Estimated by a model fitted to DFT

Formula; Symmetry; System; Theory; Remark; Result
ordered Hf0.5Zr0.5O2; Pc; defect pair of Ba substituting for Zr and Ti substituting for Hf, an ordered alloy; ML-predicted HSE06; -; complex binding energy (Fermi level at the host's own trapped hole's level, positive if bound) 0.4 eV
hcp Ti; -; vacancy-assisted diffusion of substitutional S on Ti sites; ML-r²SCAN; -; migration barrier 1.1 eV
hexagonal La2O3; -; defect pair of Al substituting for La and P substituting for La; estimated HSE06; shallow levels aren't counted; E(2-/3-) - E_VBM 4.8 eV
α-Al2O3; -; defect pair of C substituting for Al and a Cr interstitial; ML-estimated HSE06; -; complex binding energy ((C_Al-Cr_i)′′ from C_Al′′ + Cr_i^×, positive if bound) 4.2 eV